Learned estimates of DFT results for possibly hypothetical materials (not simulated directly)

| Crystal | Symmetry | Case | Functional | Remark | Result |
|---|---|---|---|---|---|
| MnSbO | P4/nmm | neutral O monovacancy, O-rich regime | ML-r²SCAN+U | - | formation enthalpy 3.95 eV |
| monolayer ZrS3 on ZrN(100) | - | - | ML-r²SCAN+rVV10 with HSE06 band edges | this method failed a lab check | n-type SBH 0.19 eV |
| non-crystalline In<sub>0.75</sub>Sn<sub>0.22</sub>Zn<sub>0.03</sub>O<sub>1.59</sub> | - | - | ML-r2SCAN meta-GGA | a learned potential made the glass | static relative permittivity 15.9 |
| non-crystalline Si<sub>0.54</sub>Al<sub>0.26</sub>Ti<sub>0.17</sub>P<sub>0.03</sub>O<sub>1.885</sub> | - | - | ML-r²SCAN with HSE06's shift | a learned potential made the glass; this method failed a lab check | predicted optical gap E<sub>opt</sub> from Tauc extrapolation 4.57 eV |
| SrGeSe2 | Cmme | - | ML-r2SCAN meta-GGA | - | electron band mass 0.265 m_e |
| Nb<sub>3</sub>C<sub>2</sub>H | Im-3m | - | ML-r2SCAN meta-GGA | - | room-temperature resistivity 22.0 micro-ohm cm |
| Be2SnSiAs4 | I-4 | Sn vacancy | ML-HSE06 hybrid DFT | further charges may be stable | (1+/0) donor level above the valence band 0.45 eV |
| InCrWO6 | P-31c | - | ML-r²SCAN+U and HSE06 | - | static dielectric constant κ 20.1 |